A fitted model's guesses.

With ML-r²SCAN+rVV10, we obtain for triclinic C₇H₅BrMg₂S in P1̄ an average electron effective mass of 2.9 m_0. Calculations on a monoclinic NaCs₂As₇(112) slab in P2₁/c (from the bulk band edges) with ML-DFT-HSE06 yield a valence band maximum below the vacuum level of 4.11 eV.